A fitted model's guesses for known or invented materials

When a film of Hf₃Ru on SiO₂ is calculated with ML-r2SCAN (remark: a learned potential made the glass; this method failed a lab check), the effective work function is 3.71 eV.